Output of a DFT surrogate for known or invented materials (not calculations):

When Sc3Ir3Ge2B (space group P-62m) is calculated with ML-r2SCAN, the lowest principal unscreened plasma frequency is 1.5 eV. When Pt3Pd3GaAl (space group No. 21) is calculated with ML-r2SCAN, the lowest principal unscreened plasma frequency is 3.9 eV. We ran ML-r2SCAN on PtIr2Co3Ti6 (space group No. 12) and found that its lowest principal unscreened plasma frequency is 2.4 eV. When SnTa5Tb2 (space group No. 63) is calculated with ML-r2SCAN, the lowest principal unscreened plasma frequency is 2.2 eV. We ran ML-r2SCAN on AuGe2GaP4 (space group No. 42) and found that its lowest principal unscreened plasma frequency is 0.9 eV. We ran ML-r2SCAN on Mo6Zr2Fe (space group No. 162) and found that its lowest principal unscreened plasma frequency is 3.9 eV. We ran ML-r2SCAN on NiV5 (space group No. 65) and found that its lowest principal unscreened plasma frequency is 3.5 eV. When SbIr2Au8 (space group No. 12) is calculated with ML-r2SCAN, the lowest principal unscreened plasma frequency is 3.7 eV. When In3Li2Ba6Si4O22 (space group No. 123) is calculated with ML-r2SCAN, the lowest principal unscreened plasma frequency is 0.4 eV. We ran ML-r2SCAN on RhFeLa4 (space group No. 11) and found that its lowest principal unscreened plasma frequency is 1.9 eV. We ran ML-r2SCAN on Mo6W5Nb (space group No. 71) and found that its lowest principal unscreened plasma frequency is 7.0 eV. When AlRh3 (space group No. 71) is calculated with ML-r2SCAN, the lowest principal unscreened plasma frequency is 3.7 eV. We ran ML-r2SCAN on ZnCu7Ca2 (space group No. 115) and found that its lowest principal unscreened plasma frequency is 5.2 eV. When Mg2Pd4La3 (space group C2/m) is calculated with ML-r2SCAN, the lowest principal unscreened plasma frequency is 2.6 eV. We ran ML-r2SCAN on Sn2Th2Ge (space group No. 12) and found that its lowest principal unscreened plasma frequency is 2.1 eV. When Ga3Co2Mn3 (space group No. 189) is calculated with ML-r2SCAN, the lowest principal unscreened plasma frequency is 3.5 eV. When CuNi2Dy2 (space group No. 127) is calculated with ML-r2SCAN, the lowest principal unscreened plasma frequency is 3.6 eV. When TaTiS4 (space group No. 12) is calculated with ML-r2SCAN+rVV10, the lowest principal unscreened plasma frequency is 1.4 eV. When Ir2Rh4Ni3 (space group No. 12) is calculated with ML-r2SCAN, the lowest principal unscreened plasma frequency is 4.1 eV. We ran ML-r2SCAN on Y5Ag3La2 (space group No. 157) and found that its lowest principal unscreened plasma frequency is 1.5 eV. We ran ML-r2SCAN on Pd4CaYGe2 (space group No. 166) and found that its lowest principal unscreened plasma frequency is 4.0 eV. We ran ML-r2SCAN on AlGaNiRh (space group No. 99) and found that its lowest principal unscreened plasma frequency is 5.0 eV. When V2TiB4 (space group No. 71) is calculated with ML-r2SCAN, the lowest principal unscreened plasma frequency is 3.2 eV. When CaLaIr2Al (space group Imm2) is calculated with ML-r2SCAN, the lowest principal unscreened plasma frequency is 2.9 eV.